Estimated by a model fitted to DFT

With ML-r²SCAN, we obtain for interstitial Au (Au_i) diffusion in Si (q=-1) a migration barrier of 0.66 eV.